## interface of In<sub>0.5</sub>Al<sub>0.125</sub>Ga<sub>0.375</sub>As with Al<sub>0.25</sub>In<sub>0.75</sub>P grown on GaAs(001)
ML-HSE06 + spin-orbit coupling results
remark: this method failed a lab check
barrier height for holes going from In<sub>0.5</sub>Al<sub>0.125</sub>Ga<sub>0.375</sub>As to In<sub>0.75</sub>Al<sub>0.25</sub>P: 0.62 eV

## GaAs/GaAs0.1875P0.8125 on AlP(001)
ML-HSE06 + spin-orbit coupling results
remark: this method failed a lab check
barrier height for holes going from GaAs to GaAs<sub>0.1875</sub>P<sub>0.8125</sub>: 0.56 eV

## interface of In<sub>0.5</sub>Ga<sub>0.5</sub>Sb<sub>0.875</sub>P<sub>0.125</sub> with Al<sub>0.8125</sub>Ga<sub>0.1875</sub>As<sub>0.4375</sub>Sb<sub>0.5625</sub> grown on InP(001)
ML-HSE06 + spin-orbit coupling results
remark: this method failed a lab check
barrier height for holes going from In<sub>0.5</sub>Ga<sub>0.5</sub>Sb<sub>0.875</sub>P<sub>0.125</sub> to Al<sub>0.8125</sub>Ga<sub>0.1875</sub>As<sub>0.4375</sub>Sb<sub>0.5625</sub>: 0.78 eV

## interface of In<sub>0.25</sub>Ga<sub>0.75</sub>P<sub>0.3125</sub>Sb<sub>0.6875</sub> with AlSb<sub>0.625</sub>P<sub>0.375</sub> grown on InP(110)
ML-HSE06 + spin-orbit coupling results
remark: this method failed a lab check
barrier height for holes going from In<sub>0.25</sub>Ga<sub>0.75</sub>P<sub>0.3125</sub>Sb<sub>0.6875</sub> to AlP<sub>0.375</sub>Sb<sub>0.625</sub>: 0.60 eV

## interface of Al<sub>0.3125</sub>In<sub>0.6875</sub>As with Ge<sub>0.25</sub>Si<sub>0.75</sub> grown on InP(001)
ML-HSE06 + spin-orbit coupling results
remark: this method failed a lab check
barrier height for holes going from In<sub>0.6875</sub>Al<sub>0.3125</sub>As to Si<sub>0.75</sub>Ge<sub>0.25</sub>: -0.28 eV

## Zn0.1875Cd0.8125Se/Zn0.4375Cd0.1875Mg0.375S on Zn0.625Cd0.375Se(001)
ML-HSE06 + spin-orbit coupling results
remark: this method failed a lab check
barrier height for holes going from Zn<sub>0.1875</sub>Cd<sub>0.8125</sub>Se to Zn<sub>0.4375</sub>Cd<sub>0.1875</sub>Mg<sub>0.375</sub>S: 0.81 eV

## interface of Ga<sub>0.3125</sub>Al<sub>0.6875</sub>As with InP grown on GaAs(001)
ML-HSE06 + spin-orbit coupling results
remark: this method failed a lab check
barrier height for holes going from Al<sub>0.6875</sub>Ga<sub>0.3125</sub>As to InP: -0.07 eV

## interface of GaP<sub>0.75</sub>As<sub>0.25</sub> with GaAs grown on GaAs(001)
ML-HSE06 + spin-orbit coupling results
remark: this method failed a lab check
barrier height for holes going from GaAs<sub>0.25</sub>P<sub>0.75</sub> to GaAs: -0.20 eV

## interface of In<sub>0.375</sub>Ga<sub>0.625</sub>As<sub>0.4375</sub>P<sub>0.5625</sub> with In<sub>0.25</sub>Al<sub>0.75</sub>As<sub>0.875</sub>Sb<sub>0.125</sub> grown on In<sub>0.5625</sub>Al<sub>0.4375</sub>As<sub>0.3125</sub>P<sub>0.6875</sub>(001)
ML-HSE06 + spin-orbit coupling results
remark: this method failed a lab check
barrier height for holes going from In<sub>0.375</sub>Ga<sub>0.625</sub>As<sub>0.4375</sub>P<sub>0.5625</sub> to In<sub>0.25</sub>Al<sub>0.75</sub>As<sub>0.875</sub>Sb<sub>0.125</sub>: -0.04 eV

## interface of Ga<sub>0.9375</sub>In<sub>0.0625</sub>As with In<sub>0.125</sub>Al<sub>0.0625</sub>Ga<sub>0.8125</sub>As<sub>0.3125</sub>P<sub>0.6875</sub> grown on GaAs(001)
ML-HSE06 + spin-orbit coupling results
remark: this method failed a lab check
barrier height for holes going from In<sub>0.0625</sub>Ga<sub>0.9375</sub>As to In<sub>0.125</sub>Al<sub>0.0625</sub>Ga<sub>0.8125</sub>As<sub>0.3125</sub>P<sub>0.6875</sub>: 0.29 eV

## interface of Cd<sub>0.3125</sub>Zn<sub>0.6875</sub>S with Ga<sub>0.875</sub>In<sub>0.125</sub>As grown on ZnSe(110)
ML-HSE06 + spin-orbit coupling results
remark: this method failed a lab check
barrier height for holes going from Zn<sub>0.6875</sub>Cd<sub>0.3125</sub>S to In<sub>0.125</sub>Ga<sub>0.875</sub>As: -1.57 eV

## interface of Ge with Sn<sub>0.03125</sub>Ge<sub>0.96875</sub> grown on In<sub>0.0625</sub>Al<sub>0.9375</sub>P(001)
ML-HSE06 + spin-orbit coupling results
remark: this method failed a lab check
barrier height for holes going from Ge to Ge<sub>0.96875</sub>Sn<sub>0.03125</sub>: -0.08 eV

## interface of Ga<sub>0.4375</sub>In<sub>0.5625</sub>P with AlP grown on AlAs(001)
ML-HSE06 + spin-orbit coupling results
remark: this method failed a lab check
barrier height for holes going from In<sub>0.5625</sub>Ga<sub>0.4375</sub>P to AlP: 0.41 eV

## interface of InN with Al<sub>0.875</sub>In<sub>0.125</sub>N grown on AlN(0001)
ML-HSE06 + spin-orbit coupling results
remark: this method failed a lab check
barrier height for holes going from InN to In<sub>0.125</sub>Al<sub>0.875</sub>N: 1.35 eV

## interface of In<sub>0.125</sub>Ga<sub>0.875</sub>As<sub>0.6875</sub>P<sub>0.3125</sub> with AlAs grown on Ge(110)
ML-HSE06 + spin-orbit coupling results
remark: this method failed a lab check
barrier height for holes going from In<sub>0.125</sub>Ga<sub>0.875</sub>As<sub>0.6875</sub>P<sub>0.3125</sub> to AlAs: 0.47 eV

## interface of GaAs with Ga<sub>0.875</sub>Al<sub>0.125</sub>Sb grown on GaAs<sub>0.625</sub>Sb<sub>0.375</sub>(110)
ML-HSE06 + spin-orbit coupling results
remark: this method failed a lab check
barrier height for holes going from GaAs to Al<sub>0.125</sub>Ga<sub>0.875</sub>Sb: -0.82 eV

## interface of Ga<sub>0.4375</sub>In<sub>0.5625</sub>As with Al<sub>0.125</sub>Ga<sub>0.875</sub>As<sub>0.5625</sub>Sb<sub>0.4375</sub> grown on GaSb(110)
ML-HSE06 + spin-orbit coupling results
remark: this method failed a lab check
barrier height for holes going from In<sub>0.5625</sub>Ga<sub>0.4375</sub>As to Al<sub>0.125</sub>Ga<sub>0.875</sub>As<sub>0.5625</sub>Sb<sub>0.4375</sub>: -0.25 eV

## interface of GaSb with GaP grown on In<sub>0.75</sub>Al<sub>0.25</sub>P(001)
ML-HSE06 + spin-orbit coupling results
remark: this method failed a lab check
barrier height for holes going from GaSb to GaP: 1.09 eV

## InAs/AlAs0.625Sb0.375 on Si(001)
ML-HSE06 + spin-orbit coupling results
remark: this method failed a lab check
barrier height for holes going from InAs to AlAs<sub>0.625</sub>Sb<sub>0.375</sub>: 0.20 eV

## interface of Ge<sub>0.15625</sub>Si<sub>0.84375</sub> with Sn<sub>0.0625</sub>Si<sub>0.9375</sub> grown on GaAs(001)
ML-HSE06 + spin-orbit coupling results
remark: this method failed a lab check
barrier height for holes going from Si<sub>0.84375</sub>Ge<sub>0.15625</sub> to Si<sub>0.9375</sub>Sn<sub>0.0625</sub>: 0.01 eV

## interface of InP<sub>0.375</sub>As<sub>0.625</sub> with In<sub>0.375</sub>Al<sub>0.5</sub>Ga<sub>0.125</sub>As<sub>0.5</sub>Sb<sub>0.5</sub> grown on GaSb(001)
ML-HSE06 + spin-orbit coupling results
remark: this method failed a lab check
barrier height for holes going from InAs<sub>0.625</sub>P<sub>0.375</sub> to In<sub>0.375</sub>Al<sub>0.5</sub>Ga<sub>0.125</sub>As<sub>0.5</sub>Sb<sub>0.5</sub>: -0.22 eV

## Sb0.28125Sn0.71875/Ge on ZnSe(110)
ML-HSE06 + spin-orbit coupling results
remark: this method failed a lab check
barrier height for holes going from Sb<sub>0.28125</sub>Sn<sub>0.71875</sub> to Ge: 0.67 eV

## AlAs0.9375Sb0.0625/In0.125Al0.875As on Ge(110)
ML-HSE06 + spin-orbit coupling results
remark: this method failed a lab check
barrier height for holes going from AlAs<sub>0.9375</sub>Sb<sub>0.0625</sub> to In<sub>0.125</sub>Al<sub>0.875</sub>As: 0.04 eV

## Si0.90625Sn0.09375/Zn0.875Mg0.125S on Ge(110)
ML-HSE06 + spin-orbit coupling results
remark: this method failed a lab check
barrier height for holes going from Si<sub>0.90625</sub>Sn<sub>0.09375</sub> to Zn<sub>0.875</sub>Mg<sub>0.125</sub>S: 1.65 eV